Output of a DFT surrogate for possibly hypothetical materials

Cr3IrB3 (Cmcm)
functional: ML-r2SCAN
predicted VBM–CBM gap: 0.0 eV

NpSe3 (P2_1/m)
functional: ML-r²SCAN+rVV10
predicted VBM–CBM gap: 0.4 eV

NiCoSb2Rh2 (P2_1)
functional: ML-r2SCAN
predicted VBM–CBM gap: 0.0 eV

Ta2Ga2As (R-3m)
functional: ML-vdW-DF3-opt2
predicted VBM–CBM gap: 0.0 eV

Rb3Y2P17Pb2O49 (P-1)
functional: ML-r2SCAN
predicted VBM–CBM gap: 5.6 eV

MgTi3Se6 (P-31m)
functional: ML-r²SCAN+rVV10
predicted VBM–CBM gap: 0.0 eV

CsThIr4Si4 (P4/mmm)
functional: ML-r²SCAN+rVV10
predicted VBM–CBM gap: 0.0 eV

Zr6CuAg (I4/mmm)
functional: ML-r2SCAN
predicted VBM–CBM gap: 0.0 eV

Ta4AlGa7O20 (P1)
functional: ML-r2SCAN
predicted VBM–CBM gap: 2.4 eV

Zr3Hf2Rh5 (I4/mmm)
functional: ML-r²SCAN+rVV10
predicted VBM–CBM gap: 0.0 eV

Ti6H6LiN3O5 (P-1)
functional: ML-r²SCAN+rVV10
predicted VBM–CBM gap: 0.6 eV

Cs2NS4 (Pnna)
functional: ML-r²SCAN+rVV10
predicted VBM–CBM gap: 1.1 eV